ML-r2SCAN predicts that cubic Pt4CuS8 (space group #216) has a reflectance (650 nm) of 40.2 %.

ML-r2SCAN+rVV10 gives orthorhombic Bi8Cd4Mg9Sr2Sb4 (space group #51) a daylight through a 10 nm film of 23.0 %.

ML-r2SCAN predicts that monoclinic CuY2S4 (space group #11) has an interband ε2 (5 eV) of 8.30.

ML-r2SCAN gives tetragonal In5Ni3Y2 (space group #115) a daylight through a 10 nm film of 28.9 %.